| Compound | Space group | Case | Method | Remark | Result |
|---|---|---|---|---|---|
| (010) La₂₄Ti₁₁SnO₆₀ surface | Pm | from the bulk band edges | ML-hybrid DFT (HSE06) | - | valence band maximum below the vacuum level 6.11 eV |
| CaCrReO₆ | Cc | - | ML-DFT (r2SCAN) | - | modulus of rigidity 54 GPa |
| junction between KTaO₃ and Ba₀.₅Ca₀.₅TiO₃, (001) orientation, at the in-plane lattice constant of PbSn₀.₅Ti₀.₅O₃ | - | - | an ML model of a dielectric-dependent hybrid+SOC | this method failed a lab check | Ec(Ba₀.₅Ca₀.₅TiO₃) - Ec(KTaO₃) -0.13 eV |
| In₁₃SiSn₂Pd₂ | C2 | - | ML-DFT (r2SCAN) | - | predicted bandgap energy 0.00 eV |
| ScGa₃BrCl₇ | P1̄ | - | ML-r²SCAN+rVV10 | - | enthalpy of formation -1.50 eV per atom |
| magnesium | P6₃/mmc | dilute Sc solute | ML-DFT (r2SCAN) | - | enthalpy of solution from the pure element 0.19 eV |
| AlOF | Pmc21 | - | ML-r²SCAN+U | - | conduction-band effective mass 0.48 mₑ |
| C₁₂H₇NO₃ | P1̄ | neutral O vacancy defect, O-rich | ML-hybrid DFT (HSE06) | - | formation enthalpy 2.21 eV |